Machine-learning estimates, not calculations

## Fm-3m Th(111) on top of Pm-3m CoAl(110)
ML-predicted r2SCAN+rVV10 results
work of separation: 3.3 J/m²

## P4/nmm ZrSiS(001) on top of Pnma SrZrO3(010)
ML-predicted r2SCAN+rVV10 results
remark: this method failed a lab check: work of separation
work of separation: 0.7 J/m²

## Ga(010)/HfO2(001) (baddeleyite structure) interface
ML-predicted r2SCAN+rVV10 results
remark: this method failed a lab check: a work of adhesion's change between two substrates
work of separation: 1.1 J/m²

## F-43m BN(110) on top of Pnnm RuSb2(110)
ML-predicted r2SCAN+rVV10 results
work of separation: 0.6 J/m²

## Hf(0001)/Si3N4(0001) (β-silicon nitride structure) interface
ML-predicted r2SCAN+rVV10 results
remark: this method failed its lab check
work of separation: 3.6 J/m²

## Pnma ThSe2(101) on Fm-3m BaF2(111)
ML-predicted r2SCAN+rVV10 results
work of separation: 0.6 J/m²

## Fm-3m NaF(100) on top of Fm-3m Na2Se(110)
ML-predicted r2SCAN+rVV10 results
work of separation: 0.4 J/m²

## Cmc2_1 MoP2(010) on top of P6_222 TaGe2(10-11)
ML-predicted r2SCAN+rVV10 results
work of separation: 1.9 J/m²

## Pm-3m FeNi3(100) on top of Fd-3m MgCu2(100)
ML-predicted r2SCAN+rVV10 results
work of separation: 3.7 J/m²

## Pm-3m ScRh3(110) on top of I-42d CuAlS2(101)
ML-predicted r2SCAN+rVV10 results
remark: this method failed a lab check: work of separation
work of separation: 2.1 J/m²

## Fd-3m LiZn(110) on top of R-3m RbHoSe2(10-14)
ML-predicted r2SCAN+rVV10 results
remark: this method failed a lab check: work of separation
work of separation: 0.8 J/m²

## I4/mmm In(001) on top of I4/mcm Mo5Si3(100)
ML-predicted r2SCAN+rVV10 results
work of separation: 2.7 J/m²

## Pm-3m HoRh(110) on top of Pnma SrH2(100)
ML-predicted r2SCAN+rVV10 results
remark: this method failed a lab check: work of separation
work of separation: 1.5 J/m²

## Pbcn MgNb2O6(100) on top of Pbam Ca2SnO4(010)
ML-predicted r2SCAN+rVV10 results
work of separation: 2.2 J/m²

## C2/m Nb2Se(001) on P63/mmc Nb4AlC3(0001)
ML-predicted r2SCAN+rVV10 results
work of separation: 2.6 J/m²

## Fm-3m Ag(110) on top of Pnma TiSi(001)
ML-predicted r2SCAN+rVV10 results
work of separation: 2.1 J/m²

## I4/mmm SrGa4(103) on top of Pnnm CaBr2(010)
ML-predicted r2SCAN+rVV10 results
remark: this method failed a lab check: work of separation
work of separation: 0.4 J/m²

## Cd(0001)/LaPO4(010) (monazite structure) interface
ML-predicted r2SCAN+rVV10 results
remark: this method failed a lab check: a work of adhesion's change between two substrates
work of separation: 0.4 J/m²

## Im-3m Na(110) on Fm-3m YN(100)
ML-predicted r2SCAN+rVV10 results
remark: this method failed a lab check: work of separation
work of separation: 0.6 J/m²

## P4/mmm FePd(001) on top of P6_3/mmc Er(10-10)
ML-predicted r2SCAN+rVV10 results
work of separation: 3.7 J/m²

## P-42_1m AgYTe2(001) on top of Fm-3m NaI(100)
ML-predicted r2SCAN+rVV10 results
work of separation: 0.3 J/m²

## Cmcm NiB(010) on top of P6/mmm BaAg5(10-10)
ML-predicted r2SCAN+rVV10 results
work of separation: 1.9 J/m²

## I4_1/amd HfSiO4(100) on top of F-43m Li2AgSb(110)
ML-predicted r2SCAN+rVV10 results
work of separation: 0.8 J/m²

## Au(001)/LaInO3(001) (orthorhombic perovskite structure) interface
ML-predicted r2SCAN+rVV10 results
remark: this method failed a lab check: a work of adhesion's change between two substrates
work of separation: 1.2 J/m²